Compound; Space group; Theory; Plasmonic FOM (−Re ε/Im ε) at 633 nm
GeIrZnSn; F-43m; ML-DFT (r2SCAN); 0.20
intermetallic LaPt3Zn2; Cmmm, #65; ML-DFT (r2SCAN); 0.24
platinum arsenide (Pt2As); P4/nmm, #129; ML-DFT (r2SCAN); 0.08
intermetallic Sr4MgIn; C2/m, #12; ML-DFT (r2SCAN); 1.11
intermetallic Mg3TiRh12; P4/mmm, #123; ML-DFT (r2SCAN); 0.80
intermetallic Cs4Li7MgBi4; P-43m, #215; ML-DFT (r2SCAN); 0.02
strontium palladium copper silicide (Sr2PdCuSi2); P-6m2, #187; ML-DFT (r2SCAN); 0.65
Ca5Ag2Sn; I4/mcm; ML-DFT (r2SCAN); 0.47
zirconium titanium nitride (ZrTiN2); P4/mmm, #123; ML-r2SCAN+rVV10; 4.11
intermetallic Ca2Ir4GaNi3; P-4m2, #115; ML-DFT (r2SCAN); 0.22
intermetallic SnZn8; Pmma, #51; ML-DFT (r2SCAN); 1.38
palladium germanide (Pd2Ge); P4/nmm, #129; ML-DFT (r2SCAN); 0.22